Surrogate-model predictions

When a complex of Be substituting for Ga and substitutional Y on the Ga site at nearest-neighbour separation in hexagonal GaN is calculated with ML-estimated HSE06, the binding energy (positive if they attract) (Fermi level at the conduction band's bottom) is 0.2 eV.
When the Ba_Zr-Sr_Zr complex in monoclinic ZrO2 is calculated with ML-estimated HSE06, the charge-neutral pair binding energy is 1.54 eV.
When an Al atom occupying an In site paired with a Cu_In substitution in bixbyite In2O3 is calculated with ML-HSE06, the binding energy associated with Al_In(0) + Cu_In(-2) → Al_In–Cu_In(-2) is -0.01 eV.
We ran ML-estimated HSE06 on the Si_In-Mn_i pair in ZB InP and found that its binding energy of the neutral pair is 0.15 eV.
When Sn on Zn's site next to interstitial Fe in wurtzite ZnO (P63mc) is calculated with ML-HSE06, the binding energy of the pair in charge state +1 is 0.37 eV.
We ran ML-HSE06 on a Ni_Hf substitution paired with interstitial N in m-HfO2 and found that its binding energy (positive if they attract) (between neutral defects) is 3.67 eV.
We ran ML-predicted HSE06 on P on Mg's site next to Re on Mg's site in MgO (Fm-3m) and found that its stabilization energy of the pair in P_Mg(-1) + Re_Mg(0) → P_Mg–Re_Mg(-1) is 1.73 eV.
When the V_Zn defect paired with interstitial O at nearest-neighbour distance in zinc-blende ZnS is calculated with surrogate HSE06, the binding energy (positive if they attract) (Fermi level at the conduction band's bottom) is -2.29 eV.
When Cd on the C sublattice next to As on the C sublattice in diamond (C) is calculated with ML-HSE06, the E_B (neutral) is 4.73 eV.
When the Zr-on-B substitution in the first coordination shell of the Y_B substitutional defect in BN (F-43m) is calculated with ML-predicted HSE06, the binding energy (positive if they attract) (Y_B(0) + Zr_B(-1) → Y_B–Zr_B(-1)) is 0.94 eV.
We ran ML-predicted HSE06 on a complex of the Be interstitial and substitutional As on the Si site at nearest-neighbour separation in 4H-SiC and found that its reaction energy gain for As_Si(+1) + Be_i(0) → As_Si–Be_i(+1) is 0.23 eV.
We ran estimated HSE06 on Li on Al's site next to Sn on Al's site in α-Al2O3 and found that its reaction energy gain for Li_Al(-1) + Sn_Al(+1) → Li_Al–Sn_Al(0) is 0.8 eV.
When Y in place of one Ce atom beside Be at a Ce site in ceria (CeO2) (Fm-3m) is calculated with ML-predicted HSE06, the pair binding energy (Be_Ce(-2) + Y_Ce(-1) → Be_Ce–Y_Ce(-3)) is 0.1 eV.
When the Mo_Ga-Ti_Ga pair in β-Ga2O3 (C2/m) is calculated with ML-HSE06, the energy gain upon Mo_Ga(+2) + Ti_Ga(+1) → Mo_Ga–Ti_Ga(+3) is -0.69 eV.
When the Cl_Se-Te_Se complex in zinc-blende ZnSe is calculated with ML-predicted HSE06, the equilibrium binding energy at mid-gap is 0.11 eV.
When O substituting for As adjacent to a single O interstitial in zinc-blende GaAs is calculated with estimated HSE06, the binding energy (positive if they attract) (between neutral defects) is 0.8 eV.
When the 1NN complex of an extra Cl atom between lattice sites with P occupying one B site in cubic BAs (F-43m) is calculated with estimated HSE06, the binding energy (positive if they attract) (P_B(0) + Cl_i(-1) → P_B–Cl_i(-1)) is 0.79 eV.
When Al on Ge's site next to interstitial Co in alpha-Ge is calculated with estimated HSE06, the binding energy (positive if they attract) (Al_Ge(-1) + Co_i(+1) → Al_Ge–Co_i(0)) is 0.5 eV.
We ran ML-estimated HSE06 on a single Hf atom replacing Zr directly beside Zn occupying one Hf site in HfZrO4 (Pc) (an ordered alloy) and found that its neutral binding energy is 0.23 eV.
We ran surrogate HSE06 on the Ag_Ga-V_P complex in zinc-blende GaP and found that its pair binding energy (Ag_Ga(0) + v_P(+1) → Ag_Ga–v_P(+1)) is 2.24 eV.
We ran estimated HSE06 on a nearest-neighbor pair of an As_Si substitution and arsenic replacing a germanium atom in SiGe, ordered as zinc blende (the real alloy is random) and found that its binding energy when E_F lies at the valence band's top is -0.57 eV.
We ran estimated HSE06 on an extra N atom between lattice sites as a nearest neighbour of an extra K atom between lattice sites in wurtzite AlN and found that its binding energy of the -2 complex is 2.49 eV.
We ran ML-predicted HSE06 on a nearest-neighbor pair of a V_O vacancy and silver on the germanium site in rutile GeO2 and found that its energy gain upon Ag_Ge(-3) + v_O(+2) → Ag_Ge–v_O(-1) is 3.49 eV.
We ran surrogate HSE06 on Bi on Si's site next to Pd on Si's site in diamond cubic Si (Fd-3m) and found that its binding energy (positive if they attract) (Bi_Si(+1) + Pd_Si(-1) → Bi_Si–Pd_Si(0)) is 0.57 eV.